Surrogate-model predictions

We ran ML-estimated HSE06 on a pair made of a substitutional phosphorus impurity at the silicon site and manganese in an interstitial position in 3C-SiC and found that its binding energy (positive if they attract) (Fermi level at the valence band's top) is -1.16 eV.

We ran ML-HSE06 on a pair made of a substitutional phosphorus impurity at the nitrogen site and iron in an interstitial position in wurtzite GaN [P6₃mc] (remark: shallow levels aren't counted) and found that its transition level above valence band (+3/+2) is 0.25 eV.